Surrogate-model predictions

* Fm-3m Na$_{2}$O (111) on an I4$_{1}$/a SrZnF$_{4}$ (112) substrate: ML-predicted r2SCAN+rVV10 work of separation W$_{sep}$ 0.63 J/m²
* Fm-3m Au (100) on a Cmce KO (010) substrate: ML-predicted r2SCAN+rVV10 (remark: this method failed a lab check: work of separation) work of separation W$_{sep}$ 0.66 J/m²